Machine-learning estimates, not calculations

With estimated hybrid DFT (HSE06), we obtain for a pair made of an interstitial F atom and a C atom occupying a Ga lattice site (F(i)–C(Ga)) in alpha-gallium mononitride (remark: shallow levels aren't counted) a (1+/0) donor level below the conduction band of 2.27 eV.